Estimates, from a fitted model

For each compound: ML-estimated unit-cell parameter a [Å]; ML-estimated volume per atom [Å³]; ML-estimated highest phonon frequency [cm⁻¹]; ML-estimated melting temperature T_m [K]; ML-estimated room-temperature thermal conductivity [W/m·K]
Fd-3m CoMnP4O8, 10.47 13.2 1085 996 3.0
I4/m Ba0.05Nb4.95Se4, 10.24 18.9 272 1847 6.8
Im-3 CoP0.45As2.55, 8.26 16.7 388 1311 11
P4/mbm PrP4, 8.43 21 478 1393 3.2
Pm-3m HoHg3, 5.847 22 124 1114 24
P4/mbm La2MgSi2, 7.78 25 334 1685 3.6
Pm-3m Mn3OC, 3.848 10.8 660 1601 7.5
R-3 InPSSe2, 6.79 25 508 912 1.5
I4/mmm GdNi1.8Os0.2B2C, 3.617 11.2 989 1936 20
R3m NaS5Si4, 9.17 22 568 1018 2.4
Pm-3n Nb3Rh0.17Au0.83, 5.426 17.5 256 1872 8
P4mm Pb0.9Sr0.1TiO3, 3.831 12.9 761 1420 2.3
Fd-3m LiFe0.14Mn1.86O4, 8.49 10.0 645 1561 4.0
Fm-3m Cs2LiLaCl6, 10.27 31 270 1002 0.67
I4/mmm Cs2MnCl4, 5.247 32 247 847 0.8
I41/a MnAu2O4, 8.04 12.4 696 1183 3.9